Machine-learning estimates, not calculations

1. Lu₂O₃(100) (Ia-3)/KCl(100) (Fm-3m) junction: estimated r2SCAN+rVV10 W_sep 0.91 J/m^2
2. SiO₂(01-11) (P3₂21)/CaSO₄(001) (Cmcm) junction: estimated r2SCAN+rVV10 W_sep 1.27 J/m^2